Estimated by a model fitted to DFT

[ML-r2SCAN+rVV10] Hf (0001) on ZnIn₂Se₄ (100) (remark: this method failed a lab check: work of separation): work per unit area to separate the interface into two free surfaces = 2.1 J m⁻²
[ML-r2SCAN+rVV10] TiGa₃ (001) on LaCuOSe (102) (remark: this method failed a lab check: work of separation): work per unit area to separate the interface into two free surfaces = 1.4 J m⁻²
[ML-r2SCAN+rVV10] Bi₂Te₃ (0001) on ZnTe (111)A: work per unit area to separate the interface into two free surfaces = 0.3 J m⁻²
[ML-r2SCAN+rVV10] InBi (001) on ZnP₂ (001) (remark: this method failed a lab check: work of separation): work per unit area to separate the interface into two free surfaces = 0.7 J m⁻²
[ML-r2SCAN+rVV10] NdSe (100) on Sb (011̄5): work per unit area to separate the interface into two free surfaces = 1 J m⁻²
[ML-r2SCAN+rVV10] NbAu₂ (101̄0) on YMg (110): work per unit area to separate the interface into two free surfaces = 3.1 J m⁻²
[ML-r2SCAN+rVV10] PdHg (101) on Co₂B (101): work per unit area to separate the interface into two free surfaces = 2.8 J m⁻²
[ML-r2SCAN+rVV10] Ta₂Si (112) on K₂S (111) (remark: this method failed a lab check: work of separation): work per unit area to separate the interface into two free surfaces = 1.2 J m⁻²
[ML-r2SCAN+rVV10] Ti (0001) on top of MgGa₂O₄ (001) (spinel type) (remark: this method failed a lab check: a work of adhesion's change between two substrates): reversible work per unit area to separate the interface into two free surfaces = 2.6 J m⁻²
[ML-r2SCAN+rVV10] Zr₅Te₄ (100) on Ru₂Si (001): work per unit area to separate the interface into two free surfaces = 2.9 J m⁻²
[ML-r2SCAN+rVV10] InF₃ (0001) on ScAlN₂ (100) [wurtzite (11-20)]: work per unit area to separate the interface into two free surfaces = 1.4 J m⁻²
[ML-r2SCAN+rVV10] Nb₂GaC (0001) on PbBrF (001) (remark: this method failed a lab check: work of separation): work per unit area to separate the interface into two free surfaces = 1.2 J m⁻²
[ML-r2SCAN+rVV10] Mo₃B₂ (110) on CuInSe₂ (101) (remark: this method failed a lab check: work of separation): work per unit area to separate the interface into two free surfaces = 2.8 J m⁻²
[ML-r2SCAN+rVV10] Nb (110) on top of Sc-terminated ScB₂ (0001) (aluminium diboride type) (remark: this method has passed no lab check, and failed one on pairs that react): reversible work per unit area to separate the interface into two free surfaces = 3.3 J m⁻²
[ML-r2SCAN+rVV10] Ra (110) on PtSe₂ (0001): work per unit area to separate the interface into two free surfaces = 1.1 J m⁻²
[ML-r2SCAN+rVV10] TbHg (111) on YNi₂ (111): work per unit area to separate the interface into two free surfaces = 3.6 J m⁻²
[ML-r2SCAN+rVV10] Ta₂C (011̄1) on Mg₂NF (001) (remark: this method failed a lab check: work of separation): work per unit area to separate the interface into two free surfaces = 1.6 J m⁻²
[ML-r2SCAN+rVV10] TaNi₃ (001) on A15 W (110): work per unit area to separate the interface into two free surfaces = 5 J m⁻²
[ML-r2SCAN+rVV10] P-62m Pd2Ge(10-10) on P63/mmc Pt2Si3(0001): work per unit area to separate the interface into two free surfaces = 2.8 J m⁻²
[ML-r2SCAN+rVV10] K₂O (110) on SrBi₂O₄ (100): work per unit area to separate the interface into two free surfaces = 0.4 J m⁻²
[ML-r2SCAN+rVV10] TaSe₃ (101̄) on ThO₂ (111) (remark: this method failed a lab check: work of separation): work per unit area to separate the interface into two free surfaces = 0.4 J m⁻²
[ML-r2SCAN+rVV10] Cu(111) on Ti-ended Ti2GaC(0001) (211 MAX structure) (remark: this method has passed no lab check, and failed one on pairs that react): reversible work per unit area to separate the interface into two free surfaces = 4.2 J m⁻²
[ML-r2SCAN+rVV10] Pnma Co2Si(100) on Pm-3m YbIn(110): work per unit area to separate the interface into two free surfaces = 3.3 J m⁻²
[ML-r2SCAN+rVV10] LiPd (101̄0) on CsF (100) (remark: this method failed a lab check: work of separation): work per unit area to separate the interface into two free surfaces = 0.7 J m⁻²